C14H8N2O8 (P-1)
functional: ML-r2SCAN+rVV10 shifted to the HSE06 gap
direct absorption coefficient at 589 nm: 0.0 per μm

C5H22B11NSb (No. 2)
functional: ML-r2SCAN+rVV10
density: 1.60 g/cm^3

amorphous B28.4Li11.1Al4.9O55.6
functional: ML-r2SCAN+rVV10
remark: a learned potential made the glass
cation coordination number (mean): 3.51

CaMgP4W4O20 (No. 2)
functional: ML-r2SCAN+U
estimated volume deformation potential of the minimum direct band gap: -0.29 eV

LaNbO3(O2) (No. 14)
functional: ML-r2SCAN+rVV10
transverse wave speed cT: 2.53 km/s

Gd7ScB6C8 (No. 10)
functional: ML-r²SCAN
largest principal plasma frequency: 2.63 eV

NiCu5 (No. 65)
functional: ML-r²SCAN
CIE 1976 lightness: 84.7

KPO2H2 (No. 62)
functional: ML-r²SCAN
estimated smallest valence-to-conduction band separation at the same k-point: 5.97 eV

Cr5P3 (No. 140)
functional: ML-r²SCAN
formation energy E_f calculated with spin–orbit coupling (SOC): -0.38 eV/atom

RbIn3HgSb2S7 (No. 2)
functional: ML-HSE06
estimated SOC-corrected band gap: 2.20 eV

Rb2NaSbO4 (Cmc21)
functional: ML-r²SCAN
refraction index: 1.638

V2Rh3Ni3 (No. 47)
functional: ML-r²SCAN
optical reflectivity R at 450 nm: 70.6 %

Ni7Al (No. 139)
functional: ML-r²SCAN
optical reflectivity R at 650 nm: 68.0 %

SnSb4Te6S (No. 164)
functional: ML-r2SCAN+rVV10
B/G: 1.52

CuTi3N2 (No. 194)
functional: ML-r²SCAN
estimated SOC-corrected band gap: 0.01 eV

amorphous Al51Na37Zr12 oxide
functional: ML-r2SCAN+rVV10
remark: a learned potential made the glass
cation coordination number (mean): 4.79

CaSi3Sn6Pd7 (No. 162)
functional: ML-r²SCAN
luminous transmittance of a 10 nm thick film: 20.8 %

Ta4SnC2Se (No. 187)
functional: ML-r²SCAN
worst-axis ρ0λ: 29.7 ×10⁻¹⁶ Ω m²

LaIrCuGa5 (No. 44)
functional: ML-r²SCAN
imaginary part of the dielectric function at 633 nm: 24.3

Cs2Na3AuSe4 (No. 12)
functional: ML-r2SCAN+SOC
SOC-induced spin-splitting parameter α (conduction band): 0.0000 eV Å

TiN(001) on CoSi(001) (FeSi structure)
functional: ML-r2SCAN+rVV10
remark: this method failed a lab check
Young's contact angle: 83 degrees

CaPtSeO6 (No. 149)
functional: ML-r²SCAN
vibrational Helmholtz free energy at 50 K: 76.2 meV/atom

Ag2CaSiSe2S2 (C2)
functional: ML-r²SCAN
piezoelectric voltage constant g33 maximized over crystal orientation: 163 mV m/N

PbF2(110) [Fm-3m] grown on CrN(100) [Fm-3m]
functional: ML-r2SCAN+rVV10
interface dipole potential step ΔV: -0.82 eV

PtCuGe (No. 189)
functional: ML-r²SCAN
Im ε_inter at ħω = 1.25 eV: 32.5

cesium acetylide (No. 189)
functional: ML-r²SCAN
band gap pressure coefficient: -18 meV/GPa

TbZn(100) [Pm-3m] on InF3(0001) [R-3c]
functional: ML-r2SCAN+rVV10 with HSE06 band edges
remark: this method failed a lab check; 4f levels left out
p-type Schottky barrier: 6.39 eV

CdNbO3 (No. 221)
functional: ML-r²SCAN
density of states at the Fermi level with spin-orbit coupling: 0.221 per eV per atom

MgGa5SbAs4P2 (No. 44)
functional: ML-r2SCAN+rVV10
CB1–CB2 separation: 0.27 eV

RbErCdTe3 (No. 63), at a temperature of 300 K
functional: ML-r2SCAN+rVV10
lattice thermal diffusivity: 0.91 mm²/s

WIrNi (No. 44)
functional: ML-r²SCAN
E-modulus: 367 GPa

BaGa2SiS6 (P1), at 300 K
functional: ML-r²SCAN
lattice thermal conductivity at a grain size of 100 nm: 0.89 W/(m K)